{"compound": "MnCoSn4I6F6", "space_group": "P21/c", "method": "ML-r²SCAN+U and HSE06", "strongest infrared line's intensity [km/mol]": 1105}
{"compound": "MoRu3", "space_group": "No. 123", "method": "ML-r²SCAN", "permittivity at 633 nm (ε1)": -10.1}
{"compound": "amorphous Sn83Ti13Ga4 oxide", "method": "ML-r²SCAN+rVV10", "remark": "a learned potential made the glass", "mean bond length [Å]": 2.046}
{"compound": "In3SbSe6", "space_group": "No. 11", "method": "ML-r²SCAN+rVV10", "hole density of states mass [m_e]": 2.16}